Values estimated by a neural network for real and hypothetical materials.

| Formula | Space group | Theory | Predicted minimum vertical gap between the valence and conduction bands [eV] |
|---|---|---|---|
| Zn2Si3CN4 | C2 | ML-HSE06 hybrid DFT | 4.49 |
| rhombohedral BaLiGeI₅ | No. 146 | ML-HSE06 hybrid DFT | 3.28 |
| trigonal yttrium oxyorthogermanate (Y₂GeO₅) | No. 154 | ML-r2SCAN meta-GGA | 4.59 |
| Ta2Nb2CdCuF26 | P21 | ML-r2SCAN+rVV10 | 1.03 |